Machine-learning estimates, not calculations

* wurtzite zinc oxide (P6_3mc), Ag-for-Zn substitution adjacent to a Sr-for-Zn substitution: ML-estimated HSE association energy (energy cost of separating the pair) for neutral pair from neutral constituents 0.1 eV
* alpha-alumina (R-3c), Li-for-Al substitution adjacent to a S-for-O substitution: estimated HSE association energy (energy cost of separating the pair) for (Li_{Al}-S_{O})^{•••} formed from Li_{Al}^{•} + S_{O}^{••} 4.72 eV
* wurtzite GaN (P63mc), Br on N's site next to O on N's site: ML-estimated HSE association energy (energy cost of separating the pair) for Fermi energy at the valence band edge -0.77 eV
* cubic calcium fluoride, B-for-Ca substitution adjacent to a Ge-for-Ca substitution: ML-estimated HSE association energy (energy cost of separating the pair) for neutral pair from neutral constituents 1.72 eV
* wurtzite aluminum nitride (P6_3mc), Ag-for-Al substitution adjacent to an Al-site vacancy: ML-estimated HSE association energy (energy cost of separating the pair) for (Ag_{Al}-V_{Al})′′′ formed from Ag_{Al}′′ + V_{Al}′ -0.35 eV
* HfO2 (Pca21), interstitial Li next to interstitial O: ML-predicted HSE association energy (energy cost of separating the pair) for (Li_{i}-O_{i})′′′ formed from Li_{i}′ + O_{i}′′ 0.4 eV
* β-gallium oxide (C2/m), Cd-for-Ga substitution adjacent to a Lu-for-Ga substitution: estimated HSE association energy (energy cost of separating the pair) for (Cd_{Ga}-Lu_{Ga})′ formed from Cd_{Ga}′ + Lu_{Ga}^{×} 0.04 eV
* ZB indium phosphide, As-for-In substitution adjacent to a Cr interstitial: estimated HSE association energy (energy cost of separating the pair) for (As_{In}-Cr_{i})^{•} formed from As_{In}^{×} + Cr_{i}^{•} 0.78 eV
* low quartz (silica), Ga-for-Si substitution adjacent to an I-for-O substitution: ML-predicted HSE association energy (energy cost of separating the pair) for Fermi energy at mid-gap 1.98 eV
* zinc-blende gallium arsenide (F-43m), Sn-for-Ga substitution adjacent to a N interstitial: surrogate HSE association energy (energy cost of separating the pair) for (Sn_{Ga}-N_{i})^{•} formed from Sn_{Ga}^{•} + N_{i}^{×} 0.1 eV
* IGZO (P2/m), P-for-In substitution adjacent to a K interstitial, ordered alloy: ML-estimated HSE association energy (energy cost of separating the pair) for Fermi energy at mid-gap -0.32 eV
* diamond cubic silicon (Fd-3m), substitutional Be impurity adjacent to a substitutional Ge impurity: ML-predicted HSE association energy (energy cost of separating the pair) for neutral pair from neutral constituents -0.01 eV
* sinoite (disilicon dinitride oxide), Na-for-Si substitution adjacent to a P-for-Si substitution: ML-estimated HSE association energy (energy cost of separating the pair) for (Na_{Si}-P_{Si})^{•} formed from Na_{Si}^{×} + P_{Si}^{•} 1.03 eV
* wurtzite beryllium oxide, Ga-for-Be substitution adjacent to a H interstitial: surrogate HSE association energy (energy cost of separating the pair) for (Ga_{Be}-H_{i})^{••} formed from Ga_{Be}^{•} + H_{i}^{•} -0.93 eV
* cubic yttrium oxide, Al-for-Y substitution adjacent to a P-for-O substitution: estimated HSE association energy (energy cost of separating the pair) for (Al_{Y}-P_{O})^{•} formed from Al_{Y}^{×} + P_{O}^{•} 1.57 eV
* antiferrodistortive strontium titanate, Mg-for-Ti substitution adjacent to a Si-for-Ti substitution: surrogate HSE association energy (energy cost of separating the pair) for (Mg_{Ti}-Si_{Ti})′′ formed from Mg_{Ti}′′ + Si_{Ti}^{×} 0.02 eV